ML estimates for real and hypothetical materials (not calculations)

Calculations on orthorhombic Mn1 Ru3 Sn2 (space group Cmmm) with ML-r²SCAN yield a root-mean-square Fermi velocity of 4.3 ×10⁵ m/s.

Calculations on Ti3Cr2Fe5Pt2N3 (space group P4/mmm) with ML-r²SCAN yield a root-mean-square Fermi velocity of 2.5 ×10⁵ m/s.

Calculations on orthorhombic Au2 Zn1 Zr1 (space group Pmmn) with ML-r²SCAN yield a root-mean-square Fermi velocity of 6.0 ×10⁵ m/s.

Calculations on rhombohedral Mg3 P1 Rh3 (space group R$\bar{3}$m) with ML-r²SCAN yield a root-mean-square Fermi velocity of 4.2 ×10⁵ m/s.

Calculations on NaAg24Pd3Ru3Pt (space group P31m) with ML-r²SCAN yield a root-mean-square Fermi velocity of 5.0 ×10⁵ m/s.

With ML-r²SCAN, we obtain for tetragonal Ge4 Pt3 Rh1 Y2 (space group P$\bar{4}$m2) a root-mean-square Fermi velocity of 5.2 ×10⁵ m/s.

With ML-r²SCAN, we obtain for cubic B8 Ir8 Ni13 (space group Fm$\bar{3}$m) a root-mean-square Fermi velocity of 2.1 ×10⁵ m/s.

With ML-r²SCAN, we obtain for orthorhombic Ge1 In5 Ir6 (space group Immm) a root-mean-square Fermi velocity of 8 ×10⁵ m/s.

Calculations on monoclinic S2 Sb1 Sn6 Te3 (space group C2/m) with ML-r²SCAN+rVV10 yield a root-mean-square Fermi velocity of 6.5 ×10⁵ m/s.

With ML-r²SCAN, we obtain for monoclinic Ag3 Ga16 Hf3 Ni3 (space group C2/c) a root-mean-square Fermi velocity of 5.5 ×10⁵ m/s.

Calculations on tetragonal Ir4 Rh5 Zn1 (space group P4/mmm) with ML-r²SCAN yield a root-mean-square Fermi velocity of 4.9 ×10⁵ m/s.

Calculations on trigonal Hf3 In1 N2 (space group P321) with ML-r²SCAN yield a root-mean-square Fermi velocity of 3.7 ×10⁵ m/s.

With ML-r²SCAN, we obtain for monoclinic Pd1 Ru1 Sc3 (space group C2/m) a root-mean-square Fermi velocity of 3.5 ×10⁵ m/s.

Calculations on tetragonal Li1 O27 Ta27 (space group P4/mmm) with ML-r²SCAN+U yield a root-mean-square Fermi velocity of 4.6 ×10⁵ m/s.

Calculations on rhombohedral Pt1 S3 Sb4 Tb8 (space group R$\bar{3}$m) with ML-r²SCAN+rVV10 yield a root-mean-square Fermi velocity of 3.5 ×10⁵ m/s.

With ML-r²SCAN, we obtain for NiAg12Ru3 (space group P4mm) a root-mean-square Fermi velocity of 5.0 ×10⁵ m/s.

Calculations on rhombohedral Cu1 S4 Ti2 (space group R$\bar{3}$m) with ML-r²SCAN yield a root-mean-square Fermi velocity of 2.3 ×10⁵ m/s.

With ML-r²SCAN, we obtain for orthorhombic B6 Ru1 W2 (space group Cmcm) a root-mean-square Fermi velocity of 5.7 ×10⁵ m/s.

With ML-r²SCAN, we obtain for La3Ag3Au (space group Imm2) a root-mean-square Fermi velocity of 3.3 ×10⁵ m/s.

With ML-r²SCAN, we obtain for Hf3Fe3Co6GeB2 (space group Amm2) a root-mean-square Fermi velocity of 2.2 ×10⁵ m/s.

With ML-r²SCAN, we obtain for TiRhAu (space group P63/mmc) a root-mean-square Fermi velocity of 3.5 ×10⁵ m/s.

Calculations on Ca8Cu2Ga (space group Imm2) with ML-r²SCAN yield a root-mean-square Fermi velocity of 3.0 ×10⁵ m/s.

With ML-r²SCAN, we obtain for Ti5B9C (space group Amm2) a root-mean-square Fermi velocity of 5.4 ×10⁵ m/s.

Calculations on Y2ZrIr9 (space group R-3m) with ML-r²SCAN yield a root-mean-square Fermi velocity of 2.6 ×10⁵ m/s.

With ML-r²SCAN, we obtain for monoclinic Au9 Ti1 Zn3 (space group C2/m) a root-mean-square Fermi velocity of 5.4 ×10⁵ m/s.

Calculations on orthorhombic Al1 Cu2 Si2 (space group Immm) with ML-r²SCAN yield a root-mean-square Fermi velocity of 10 ×10⁵ m/s.

With ML-r²SCAN, we obtain for AgNi2Ga (space group Fm-3m) a root-mean-square Fermi velocity of 6.2 ×10⁵ m/s.

Calculations on monoclinic Ga30 La3 Pd11 Sc8 (space group C2/m) with ML-r²SCAN yield a root-mean-square Fermi velocity of 4.7 ×10⁵ m/s.

Calculations on monoclinic Na1 Te5 Y6 (space group C2/m) with ML-r²SCAN yield a root-mean-square Fermi velocity of 4.1 ×10⁵ m/s.

With ML-r²SCAN, we obtain for tetragonal Al2 Ga1 Sc5 (space group I4/mcm) a root-mean-square Fermi velocity of 2.0 ×10⁵ m/s.

With ML-r²SCAN+rVV10, we obtain for hexagonal Bi1 Se2 (space group P6$_3$/mmc) a root-mean-square Fermi velocity of 4.4 ×10⁵ m/s.

Calculations on La3Al6GaFe8Ge3 (space group I4/mmm) with ML-r²SCAN yield a root-mean-square Fermi velocity of 2.3 ×10⁵ m/s.